triclinic Ca2Mn3FeSi4O14 in P-1, triclinic; ML-HSE06 hybrid DFT; estimated Eg: 3.58 eV
amorphous zinc titanium oxide (Ti/(Zn+Ti) = 0.11); ML-r2SCAN meta-GGA (remark: a learned potential made the glass); total dielectric constant (electronic + ionic): 14.0